ML-r2SCAN+rVV10 predicts that C:H glass (70 at.% C and 30 at.% H, mass density 1.823 g cm⁻³) (remark: a learned potential made the glass) has an E of 131 GPa.